Estimates, from a fitted model

# ML-estimated Knoop hardness [GPa]; ML-estimated shear modulus [GPa]; ML-estimated thermal conductivity k [W/mK]
CsIrP2Se7, 1.96 9.8 1.01
AlCr2ZrC2, 7.5 105 10.6
Al0.79Ti0.21, 4.17 71 28.4
Ni23Br6, 2.07 41.8 25.2
Ti0.75Zr0.25B2, 25.5 251 95
CrErSi4, 9.3 93 6.5
Ca0.2La0.8ErO3, 8.2 72 1.72
MgGeS3, 3.13 26.6 2.36